Neural-network predictions for known or invented materials:

According to ML-DFT (r2SCAN), orthorhombic AgTiGaO4 in Imma has a below-gap reflectance of 0.16.

At the ML-r2SCAN and r2SCAN+rVV10 level, monoclinic PdGeS3 in C2/m shows a below-gap reflectance of 0.21.

At the ML-hybrid DFT (HSE06) level, orthorhombic Sc3BO6 in Cmc21 shows a below-gap reflectance of 0.11.

According to ML-hybrid DFT (HSE06), orthorhombic Ba2InO4 in Pnma has a below-gap reflectance of 0.10.

According to ML-hybrid DFT (HSE06), tetragonal Ag4HfS4 in I-42m has a below-gap reflectance of 0.17.

At the ML-r2SCAN and HSE06 level, tetragonal SrCaPF in P4/nmm shows a below-gap reflectance of 0.14.

According to ML-r2SCAN and r2SCAN+rVV10, CsBi2Br7 in P-1 has a below-gap reflectance of 0.12.

At the ML-r2SCAN+U and HSE06 level, rhombohedral CsPaF6 in R-3 shows a below-gap reflectance of 0.034.

At the ML-DFT (r2SCAN) level, Ca2HfZrW2O12 in P-1 shows a below-gap reflectance of 0.12.

At the ML-hybrid DFT (HSE06) level, Co(OCN)2 in C2/m shows a below-gap reflectance of 0.08.

At the ML-DFT (r2SCAN) level, orthorhombic RbNa2AuO2 in Pnnm shows a below-gap reflectance of 0.09.

According to ML-r2SCAN+U and HSE06, monoclinic Bi2MnPdO6 in C2/c has a below-gap reflectance of 0.24.

According to ML-DFT (r2SCAN), KNbSiO5 in P21/c has a below-gap reflectance of 0.09.

According to ML-hybrid DFT (HSE06), orthorhombic MgVNiO5 in Cmcm has a below-gap reflectance of 0.14.

At the ML-r2SCAN+U and HSE06 level, Mg2InPbF9 in C2 shows a below-gap reflectance of 0.046.

According to ML-hybrid DFT (HSE06), cubic YMgLaSe4 in F-43m has a below-gap reflectance of 0.16.

According to ML-hybrid DFT (HSE06), Sn2FeRuO6 in R3 has a below-gap reflectance of 0.18.

At the ML-hybrid DFT (HSE06) level, orthorhombic cesium pertechnetate in Pnma shows a below-gap reflectance of 0.054.

At the ML-DFT (r2SCAN) level, K7Ta(RuO4)6 in P-3 shows a below-gap reflectance of 0.10.

According to ML-hybrid DFT (HSE06), monoclinic KCa2IO6 in P21/c has a below-gap reflectance of 0.07.

According to ML-hybrid DFT (HSE06), GeSb4Se7 in P21/m has a below-gap reflectance of 0.35.

At the ML-r2SCAN and r2SCAN+rVV10 level, CuGeSi3As3 in Pmn21 shows a below-gap reflectance of 0.34.

According to ML-hybrid DFT (HSE06), monoclinic Pr2Ga2Te3Se3 in Cc has a below-gap reflectance of 0.23.

At the ML-r2SCAN+U level, orthorhombic ZnCuPt2O6 in Cmmm shows a below-gap reflectance of 0.22.